Machine-learning estimates, not calculations

Formula & Symmetry & System & Method & Binding energy (positive if they attract) (between neutral defects) [eV] \\
\hline
monoclinic hafnium oxide & P2₁/c & Y–P defect pair (YHf–PHf) & surrogate HSE06 & 4.37 \\